Calculated results with some random noise added

## bixbyite Y2O3, Cl_O bound to a nearest-neighbour O vacancy [+3]
approximate r2SCAN results
rate-limiting migration barrier (in all three dimensions): 2.25 eV

## ZnO (P63mc), mobile interstitial Br, q = -1, wurtzite
approximate r2SCAN results
hopping barrier for long-range diffusion (in all three dimensions): 0.45 eV